AuBi3F16K3Na in R-3m, vacancy on the F sublattice (V_F)
functional: ML-DD-RSH-CAM
remark: further charges may be stable
transition level above valence band (+1/0): 3.75 eV

LiZrPdIn in F-43m
functional: ML-r2SCAN
mean electron effective mass: 1.07 m_e

NiO6SiY2(010) surface in Pca21, from the bulk band edges
functional: ML-HSE06
ionization energy: 7.17 eV

β-Al1.25In0.25Ga0.5O3/β-Al0.25Ga1.75O3 on β-Al0.25Ga1.75O3(−201)
functional: an ML model of a dielectric-dependent hybrid + spin-orbit coupling
remark: this method failed a lab check
electron barrier from the first layer into the second: -0.59 eV

Ta2Ni/InP(110) metal-semiconductor junction
functional: ML-r2SCAN
interface energy: 0.38 J/m²

P6/mmm ZrB2(10-11) on F-43m CdTe(110)
functional: ML-r2SCAN+rVV10
remark: this method failed a lab check
work of separation: 1.23 J/m²

In0.3125Al0.6875As0.125P0.875/In0.25Ga0.75P on Si(001)
functional: ML-HSE06 + spin-orbit coupling
remark: this method failed a lab check
electron barrier from the first layer into the second: 0.30 eV

amorphous SiO2/HfO2 with a mixed-oxide dipole layer (50% Al, 50% Ba)
functional: ML-r2SCAN
remark: a learned potential made the glass; this method failed a lab check; the HfO2 is largely crystalline
threshold shift: -0.737 V

Au3F12Y in R-3c
functional: ML-r2SCAN
remark: without LO-TO splitting
highest zone-center phonon frequency: 646 cm-1

amorphous Ge52Ga21Si22Ni5 oxide
functional: ML-r2SCAN+rVV10
remark: a learned potential made the glass
Young's modulus: 55 GPa

cubic Si(110) covered by rhombohedral Sb2Te3(0001)
functional: ML-r2SCAN+rVV10
remark: this method failed a lab check
work of separation: 0.90 J/m²

amorphous Hf37.3Al2Si1.6O15.4N43.7
functional: ML-r2SCAN+rVV10
remark: a learned potential made the glass
formation energy: -2.19 eV/atom